Within ML-r²SCAN+rVV10, a bilayer of Lu₂GeI₂ (remark: this method failed a lab check) is found to have a reversible work of separation per unit interface area of 0.239 J/m2.
Within ML-r²SCAN+rVV10, S₁₄H₁₂CoHf₄O₅ (C2/m) is found to have a heat of formation of -1.18 eV per atom.
MgMnS₂O₈ (I4̄m2) was studied in ML-r²SCAN+U, where its effective hole mass equals 5.4 m_0.
AgLa₂O₆As (P2/c) (temperature: 300) was studied in ML-DFT-r2SCAN, where its r2SCAN-BTE orientationally averaged lattice thermal conductivity at 300 K in the isotopically pure limit equals 2.02 W m-1 K-1.